Surrogate-model predictions

surrogate r2SCAN+rVV10 run on OsO₂(101) with a Ce(111) overlayer (remark: this method has passed no lab check, and failed one on pairs that react) finished: separation work = 4.9 J/m²
surrogate r2SCAN+rVV10 run on P6/mmm ThNi2(0001) on I4/mmm Na2HgO2(001) (remark: this method failed a lab check: work of separation) finished: ideal work of separation (W_sep) = 4.57 J/m²
surrogate r2SCAN+rVV10 run on PdSi(101) with an Ac(111) overlayer finished: ideal work of separation (W_sep) = 2.59 J/m²
surrogate r2SCAN+rVV10 run on CrSBr(001) with a CaO(100) overlayer finished: ideal work of separation (W_sep) = 0.32 J/m²
surrogate r2SCAN+rVV10 run on NdCd(100) with a TbMg(100) overlayer finished: ideal work of separation (W_sep) = 2.53 J/m²
surrogate r2SCAN+rVV10 run on Fd-3m Ti2C(100) on Pm-3m FeCo(110) finished: ideal work of separation (W_sep) = 3.82 J/m²
surrogate r2SCAN+rVV10 run on HfRu(100) with a TiRu(100) overlayer finished: ideal work of separation (W_sep) = 5.57 J/m²
surrogate r2SCAN+rVV10 run on P4/mbm Nb3Si2(110) on Fm-3m Ni(110) finished: ideal work of separation (W_sep) = 5.23 J/m²
surrogate r2SCAN+rVV10 run on SrSnO₃(001) with an Os(0001) overlayer (remark: this method failed a lab check: a work of adhesion's change between two substrates) finished: separation work = 2.12 J/m²
surrogate r2SCAN+rVV10 run on P-3m1 CaMg2Sb2(0001) on Pnnm PtO2(100) finished: ideal work of separation (W_sep) = 2.61 J/m²
surrogate r2SCAN+rVV10 run on YNiSb(110) with a ScPtSb(110) overlayer finished: ideal work of separation (W_sep) = 3.17 J/m²
surrogate r2SCAN+rVV10 run on SrAg₅(101̄0) with a Zr₃Al₃C₅(0001) overlayer finished: ideal work of separation (W_sep) = 2.04 J/m²
surrogate r2SCAN+rVV10 run on AgCoO₂(0001) with a TaIr₃(111) overlayer (remark: this method failed a lab check: work of separation) finished: ideal work of separation (W_sep) = 2.87 J/m²
surrogate r2SCAN+rVV10 run on PtSi(101) with an Al(111) overlayer finished: ideal work of separation (W_sep) = 2.57 J/m²
surrogate r2SCAN+rVV10 run on Pm-3m YAg(100) on Pm-3m CuAu3(100) finished: ideal work of separation (W_sep) = 3.72 J/m²
surrogate r2SCAN+rVV10 run on Sc₂C(0001) with a Zr₃Te(101) overlayer finished: ideal work of separation (W_sep) = 2.23 J/m²
surrogate r2SCAN+rVV10 run on P21/m Nb2Se3(10-1) on F-43m TiPtGe(110) (remark: this method failed a lab check: work of separation) finished: ideal work of separation (W_sep) = 1.35 J/m²
surrogate r2SCAN+rVV10 run on SiO₂(100) [P4₃2₁2] with a LaCu₂(0001) overlayer (remark: this method failed a lab check: work of separation) finished: ideal work of separation (W_sep) = 3.4 J/m²
surrogate r2SCAN+rVV10 run on Pm-3m Sc3InN(100) on P4/mbm Ta3B2(110) finished: ideal work of separation (W_sep) = 3.75 J/m²
surrogate r2SCAN+rVV10 run on Nb₂C(011̄2) with a Fe(110) overlayer (remark: this method has passed no lab check, and failed one on pairs that react) finished: separation work = 3.74 J/m²
surrogate r2SCAN+rVV10 run on tetragonal zirconia-structured ZrO₂(101) with a Ga(010) overlayer (remark: this method failed a lab check: a work of adhesion's change between two substrates) finished: separation work = 0.63 J/m²
surrogate r2SCAN+rVV10 run on C2/m NbAs2(001) on Immm Nb3B4(001) finished: ideal work of separation (W_sep) = 3.99 J/m²
surrogate r2SCAN+rVV10 run on WSe₂(0001) with a GaAsO₄(0001) overlayer finished: ideal work of separation (W_sep) = 0.38 J/m²
surrogate r2SCAN+rVV10 run on β-Co(100) with a V₃Ge(100) overlayer finished: ideal work of separation (W_sep) = 4.82 J/m²